ML-DFT (r2SCAN) predicts that La2Au3Ge (space group R3) has a resistivity times mean free path along worst axis of 32.6 ×10⁻¹⁶ Ω m².
ML-DFT (r2SCAN) predicts that Sr2Ag2In (space group C2/m) has a resistivity times mean free path along worst axis of 38.7 ×10⁻¹⁶ Ω m².
ML-DFT (r2SCAN) predicts that Ag1 Cu2 F6 (space group C2/m, No. 12) has a resistivity times mean free path along worst axis of 236 ×10⁻¹⁶ Ω m².
ML-DFT (r2SCAN) predicts that Ag2AuSn (space group Pmmn) has a resistivity times mean free path along worst axis of 15.6 ×10⁻¹⁶ Ω m².
ML-r2SCAN+rVV10 gives K1 Nb2 O10 Pb5 Sr1 (space group P4/mmm, No. 123) a resistivity times mean free path along worst axis of 299 ×10⁻¹⁶ Ω m².
ML-DFT (r2SCAN) predicts that Al1 Ni4 Zn4 Zr6 (space group I4/mmm, No. 139) has a resistivity times mean free path along worst axis of 45.5 ×10⁻¹⁶ Ω m².
ML-DFT (r2SCAN) gives Cu1 Mg15 (space group P-6m2, No. 187) a resistivity times mean free path along worst axis of 14.3 ×10⁻¹⁶ Ω m².
ML-DFT (r2SCAN) predicts that Mn6Fe3Sn4Pt25Rh (space group Ima2) has a resistivity times mean free path along worst axis of 44.9 ×10⁻¹⁶ Ω m².
ML-r2SCAN+rVV10 predicts that Ba8 Bi5 Cd3 Pt6 Se6 (space group P4mm, No. 99) has a resistivity times mean free path along worst axis of 540 ×10⁻¹⁶ Ω m².
ML-DFT (r2SCAN) gives Ge4 Ni3 Pd1 Sr2 (space group P-4m2, No. 115) a resistivity times mean free path along worst axis of 30.7 ×10⁻¹⁶ Ω m².
ML-DFT (r2SCAN) gives Al4 Ca2 Pd5 (space group Fmmm, No. 69) a resistivity times mean free path along worst axis of 29.9 ×10⁻¹⁶ Ω m².
ML-DFT (r2SCAN) gives Au2 La1 Zn2 (space group Cmcm, No. 63) a resistivity times mean free path along worst axis of 22.7 ×10⁻¹⁶ Ω m².